- CoHfSb (F4̄3m): ML-r²SCAN, quasi-harmonic to first order mean linear thermal expansion at 300 K by r2SCAN 7.7 10⁻⁶/K
- C₂N₃Sc₈YbZr₂ (P4/mmm): ML-r²SCAN, quasi-harmonic to first order mean linear thermal expansion at 300 K by r2SCAN 7.4 10⁻⁶/K
- MgAl2Se4 (Pc): ML-r²SCAN, quasi-harmonic to first order mean linear thermal expansion at 300 K by r2SCAN 7.9 10⁻⁶/K
- In₄S₄Sn (Pa3̄): ML-DFT (r2SCAN) mean linear thermal expansion at 300 K 7.2 ppm/K
- Ag₂GeHgO₄ (I4̄): ML-r²SCAN+rVV10, quasi-harmonic to first order mean linear thermal expansion at 300 K by r2SCAN 7.0 10⁻⁶/K
- NbSi₆Ti₂ (I4/mmm): ML-DFT (r2SCAN) mean linear thermal expansion at 300 K 8.5 ppm/K
- AuGa₃GeS₂Te (I4̄2d): ML-r²SCAN, quasi-harmonic to first order mean linear thermal expansion at 300 K by r2SCAN 8.7 10⁻⁶/K
- PbP (F-43m): ML-r²SCAN+rVV10 mean linear thermal expansion at 300 K 7.5 ppm/K
- Ag₂P₄Sr (Fddd): ML-DFT (r2SCAN) mean linear thermal expansion at 300 K 14.6 ppm/K
- Ag₂AsSc₃Se₄ (R3̄m): ML-r²SCAN+rVV10, quasi-harmonic to first order mean linear thermal expansion at 300 K by r2SCAN 16.7 10⁻⁶/K
- WMo14Cr (P4/mmm): ML-DFT (r2SCAN) mean linear thermal expansion at 300 K 5.6 ppm/K
- Te₅TlV₂ (P6₃/mmc): ML-DFT (r2SCAN) mean linear thermal expansion at 300 K 20.7 ppm/K
- Al₄As₇Ga₄Sb (F4̄3m): ML-r²SCAN+rVV10, quasi-harmonic to first order mean linear thermal expansion at 300 K by r2SCAN 5.2 10⁻⁶/K
- CW (P6̄m2): ML-r²SCAN, quasi-harmonic to first order mean linear thermal expansion at 300 K by r2SCAN 3.6 10⁻⁶/K
- Li3TaO4 (I-42m): ML-r²SCAN, quasi-harmonic to first order mean linear thermal expansion at 300 K by r2SCAN 14.5 10⁻⁶/K
- BaAl2SiO6 (R32): ML-DFT (r2SCAN) mean linear thermal expansion at 300 K 4.8 ppm/K
- Sr3Au4Sb4 (Immm): ML-DFT (r2SCAN) mean linear thermal expansion at 300 K 18.8 ppm/K
- As₂CoLaNi (P4/nmm): ML-r²SCAN, quasi-harmonic to first order mean linear thermal expansion at 300 K by r2SCAN 13.2 10⁻⁶/K
- Fe₂LaO₈Sr₃ (C2/m): ML-DFT (r2SCAN) mean linear thermal expansion at 300 K 12.1 ppm/K
- BGeV₄ (P4/mcc): ML-r²SCAN, quasi-harmonic to first order mean linear thermal expansion at 300 K by r2SCAN 7.3 10⁻⁶/K
- OZn₃Zr₃ (Fd3̄m): ML-DFT (r2SCAN) mean linear thermal expansion at 300 K 10.9 ppm/K
- Cd₃O₅Ti (I4/mcm): ML-DFT (r2SCAN) mean linear thermal expansion at 300 K 8.9 ppm/K
- As₂LaO₈Sc (P3̄m1): ML-r²SCAN, quasi-harmonic to first order mean linear thermal expansion at 300 K by r2SCAN 4.0 10⁻⁶/K
- C₁₈Ho₂ScTa₁₅ (C2/m): ML-r²SCAN, quasi-harmonic to first order mean linear thermal expansion at 300 K by r2SCAN 6.2 10⁻⁶/K